# A fitted model's guesses for real and hypothetical materials (not simulated directly)

trigonal Sr2Sc2O5 (P-3m1, No. 164), (0001) face, from the bulk band edges / ML-r²SCAN / VBM depth below vacuum 5.9 eV
monoclinic CsNa2Sr6(GaO3)5 (C2, No. 5) / ML-r²SCAN (remark: without LO-TO splitting) / ω_max(Γ) 727 1/cm
triclinic Ba3Al4Se9 (P-1, No. 2) / ML-r²SCAN / static dielectric constant ε0 11
Ca6GaN5 (P63/mcm), N vacancy / ML-r2SCAN with HSE06 band edges (remark: further charges may be stable) / (+1/0) defect level above the top of the valence band 1.6 eV